ML estimates for known or invented materials

When AlPdMg (P63/mmc) is calculated with ML-DFT-r2SCAN, the ε2 at 1.5 eV excluding the intraband (Drude) term is 17.
We ran ML-DFT-r2SCAN on Co2RuGa (Amm2) and found that its ε2 at 1.5 eV excluding the intraband (Drude) term is 39.
When Zr2VZn (Pmmm) is calculated with ML-DFT-r2SCAN, the ε2 at 1.5 eV excluding the intraband (Drude) term is 27.
We ran ML-DFT-r2SCAN on InCo2Mg6 (Immm) and found that its ε2 at 1.5 eV excluding the intraband (Drude) term is 34.